Surrogate-model predictions

Q: What does ML-HSE06 give for Mg on Be's site next to interstitial Cr in wurtzite BeO (P63mc)?
A: The binding energy (positive if they attract) (Mg_Be(-2) + Cr_i(-2) → Mg_Be–Cr_i(-4)) is -0.06 eV.

Task: estimate the ML-HSE06 result for gallium-site hafnium neighboring gallium-site niobium in zinc-blende GaAs.
Answer: binding energy (positive if they attract) (Fermi level at the valence band's top) -0.52 eV

Task: estimate the ML-HSE06 result for oxygen-site tellurium neighboring an oxygen vacancy defect in ZrSiO₄ (I4₁/amd, #141).
Answer: binding energy (positive if they attract) (Te_O(0) + v_O(-2) → Te_O–v_O(-2)) 1.41 eV

Q: What does ML-r2SCAN give for tungsten diffusing interstitially in β-Ga₂O₃ (charge state +3)?
A: The migration barrier is 1.51 eV.

Q: What does ML-estimated HSE06 give for interstitial chromium neighboring interstitial potassium in diamond cubic Si?
A: The binding energy (positive if they attract) (Fermi level at mid-gap) is -0.14 eV.

Task: estimate the ML-r2SCAN result for Ag migration by the interstitial mechanism in Al2O3 (C2/m) (θ-phase, charge 0).
Answer: migration barrier 0.15 eV

Q: What does ML-HSE06 give for La on Zr's site next to Zn on Zr's site in monoclinic ZrO2 (P21/c)?
A: The binding energy (positive if they attract) (Fermi level at mid-gap) is 0.01 eV.

Q: What does ML-predicted HSE06 give for an oxygen vacancy defect neighboring interstitial chromium in B1 MgO (remark: shallow levels aren't counted)?
A: The transition level above valence band (+4/+3) is 1.45 eV.

Task: estimate the estimated HSE06 result for zirconium-site beryllium neighboring zirconium-site tantalum in HfZrO₄ (Pc, #7) (ordered alloy phase).
Answer: binding energy (positive if they attract) (between neutral defects) 3.94 eV

Task: estimate the ML-estimated r2SCAN result for ruthenium diffusing interstitially in diamond-cubic Ge (charge state +1).
Answer: migration barrier 0.53 eV

Q: What does ML-HSE06 give for silicon-site nitrogen neighboring carbon-site titanium in 4H-SiC (P6₃mc, #186) (remark: shallow levels aren't counted)?
A: The transition level above valence band (0/-1) is 2.39 eV.

Q: What does ML-estimated HSE06 give for gallium-site aluminum neighboring indium-site silicon in CuAu-type InGaAs₂ (ordered alloy phase)?
A: The binding energy (positive if they attract) (between neutral defects) is -0.02 eV.